Machine-learning estimates, not calculations

Ga on interstitial sites with charge +1 in WS2 in P63/mmc (bulk 2H) was studied in surrogate r2SCAN, where its migration barrier equals 1.3 eV.